Machine-learning estimates, not calculations

surrogate HSE06 run on monoclinic HfO2, Br_O-O_i pair (remark: shallow levels aren't counted) finished: +1/-1 level, VBM-referenced = 2.24 eV
estimated HSE06 run on Si-I, complex of palladium substituting for silicon and an extra, interstitial oxygen atom (remark: shallow levels aren't counted) finished: +1/0 ionization level above the VBM = 0.14 eV